# Approximate values from a learned model for materials that may not exist (not simulated directly)

ML-r2SCAN+rVV10 gives triclinic CrAsS4 (space group P-1, triclinic) (temperature: 300 K) an isotopically pure κph of 3.9 W/m·K.
ML-DFT (r2SCAN) predicts that a neutral vacant Sc site (Va_Sc) in hexagonal Sc5Ge3 (space group P63/mcm, hexagonal) (Sc-rich chemical potentials) has a ΔEf of 2.42 eV.